The ML-estimated second-order elastic constant C12 associated with KCl$_{0.2}$Br$_{0.8}$ is 4.92 GPa. The ML-estimated second-order elastic constant C12 associated with PbMg(CrO3)2 is 27.4 GPa.